Machine-learning estimates for possibly hypothetical materials.

Task: estimate the ML-r²SCAN with hybrid band edges result for amorphous Si0.6Ti0.4O2 on GaN (remark: a learned potential made the glass; this method failed a lab check).
Answer: electron barrier 1.83 eV

Q: What does ML-r²SCAN+rVV10 give for amorphous Y22.8Al17.2O60 (remark: a learned potential made the glass)?
A: The formation energy is -3.60 eV/atom.

Task: estimate the ML-r²SCAN+rVV10 result for the Bi16O7SeF32 (101) surface [P1].
Answer: surface energy 0.52 J/m2

Task: estimate the ML-r²SCAN with hybrid band edges result for the Ge/Ta0.9Hf0.1O2.45 interface (remark: a learned potential made the glass; this method failed a lab check).
Answer: electron barrier 1.67 eV

Q: What does ML-r²SCAN+U and HSE06 give for CrFeP2O6 [P2_1/m]?
A: The static permittivity is 7.0.

Task: estimate the ML-r²SCAN result for the Sr3Ga2Cu2Pt2 (11-20) surface [R3m].
Answer: surface energy 0.86 J/m2

Task: estimate the ML-r²SCAN result for Zr3VCr4 [P4/mmm].
Answer: predicted band gap 0.00 eV

Task: estimate the ML-r²SCAN result for amorphous SiO2/HfO2 with an oxide layer of 75% Po and 25% B (remark: a learned potential made the glass; this method failed a lab check; the HfO2 is largely crystalline).
Answer: threshold shift -0.895 V

Q: What does ML-r²SCAN+rVV10 give for a Pd (111)/wolframite-structured InTaO4 (010) stack (remark: this method failed a lab check)?
A: The work of separation is 1.39 J/m².

Task: estimate the ML-evGW0 result for HfMoO4 [I4_1/a].
Answer: predicted band gap 1.82 eV

Q: What does ML-r²SCAN+rVV10 with HSE06 band edges give for Pnma YScO3(100) on P21/c Sr2B2O5(001)?
A: The valence offset (film less substrate) is 0.51 eV.

Q: What does ML-r²SCAN give for ScRhSn2 [Cmcm]?
A: The plasma frequency is 3.50 eV.

Task: estimate the ML-r²SCAN with hybrid band edges result for the InP/Al0.5Si0.5O1.5N0.17 interface (remark: a learned potential made the glass; this method failed a lab check).
Answer: electron barrier 3.71 eV

Q: What does ML-GGA-PBEsol give for La4IrCu2N3AgCl [P3m1]?
A: The predicted band gap is 0.00 eV.

Task: estimate the ML-r²SCAN+rVV10 with HSE06 band edges result for MgGeAs2 (110) with a LaSe (100) overlayer (remark: this method failed a lab check).
Answer: electron barrier 0.69 eV

Q: What does ML-r²SCAN give for W at infinite dilution in fcc nickel?
A: The heat of solution from its element is -0.06 eV.

Task: estimate the ML-r²SCAN+rVV10 with HSE06 band edges result for the LiF (100)/K2HgO2 (001) interface.
Answer: valence offset (film less substrate) -4.51 eV

Task: estimate the ML-r²SCAN result for the yttrium monoaluminate (210) surface [Pm-3m] (from the bulk band edges).
Answer: ionization energy 5.73 eV

Q: What does ML-r²SCAN+rVV10 with HSE06 band edges give for Sb on Se's site in InSe [R3m] (remark: further charges may be stable)?
A: The transition level above valence band (0/-1) is 0.14 eV.

Task: estimate the ML-HSE result for Cu3SiSe4 [Pmn21].
Answer: predicted band gap 0.00 eV

Task: estimate the ML-r²SCAN result for Lu6Hf3N10 [C2/m].
Answer: energy of formation -1.97 eV/atom

Q: What does ML-r²SCAN give for ZrSc4Pd2RuRh [Pmmn]?
A: The energy of formation is -0.81 eV/atom.

Q: What does ML-r²SCAN give for NaCuMgTe2 [P3m1]?
A: The shear modulus is 18.0 GPa.

Q: What does ML-r²SCAN give for SrNbRuIr [F-43m]?
A: The bulk modulus is 150 GPa.

Q: What does ML-r²SCAN+rVV10 give for TlNO3 [P21/m]?
A: The predicted band gap is 3.15 eV.

Q: What does ML-r²SCAN give for Rb3SrCa2BiP2 [P-62m]?
A: The electronic permittivity by r2SCAN is 6.52.

Task: estimate the ML-r²SCAN result for Cu3Hg4 [C2/m].
Answer: plasma frequency 6.89 eV

Task: estimate the ML-r²SCAN+rVV10 result for the (110) surface of BaCdGeS4 [Ama2].
Answer: ionization energy 6.25 eV

Q: What does ML-r²SCAN give for the Ba6HgF14 (0001) surface [R-3]?
A: The ionization energy is 6.84 eV.

Task: estimate the ML-r²SCAN result for the Y6RuSb2 (21-31) surface [P-62m].
Answer: surface energy 1.01 J/m2

Q: What does ML-r²SCAN+rVV10 with HSE06 band edges give for the Sr4P2O (110)/FeGa3 (101) interface?
A: The valence offset (film less substrate) is -0.43 eV.